1. Cd5Sb6 [R-3m]: ML-r2SCAN+rVV10 incompressibility 48.6 GPa
2. Ca2PbSnTe4 [I-4m2]: ML-r2SCAN+rVV10 incompressibility 41.8 GPa
3. Eu₂OsH₆ [#225]: ML-r²SCAN incompressibility 56 GPa
4. BeInAsSe [#115]: ML-r2SCAN+rVV10 incompressibility 67 GPa